- Ba4Ag3Sb4Rh in P21/c, (100) surface: ML-r2SCAN meta-GGA H adsorption energy (r2SCAN) -0.20 eV
- Be2Ge2As3Sb in C2, Sb on As's site, in the growth that favours it most: ML-r2SCAN with HSE06 band edges (remark: further charges may be stable) defect formation energy E^f for a mid-gap Fermi level 0.13 eV
- NaSmUBi3O11 in P-1: ML-r2SCAN+rVV10 incompressibility 96 GPa
- film of NdRhO3(100) on GaAs(111)B: ML-r2SCAN+rVV10 with HSE06 band edges (remark: 4f levels left out) hole barrier from NdRhO3 into GaAs -1.04 eV